Estimates from a network trained on simulations for real and hypothetical materials (not calculations)

ML-DD-RSH-CAM run on K2ThGe2O6 (P31m), interstitial H (remark: further charges may be stable) finished: transition level ε(+/0) measured from the VBM = 4.05 eV
ML-HSE run on cubic Nb3Sb2Te5 (I-43m, No. 217), I-for-Te substitution (remark: further charges may be stable) finished: transition level ε(+/0) measured from the VBM = 1.24 eV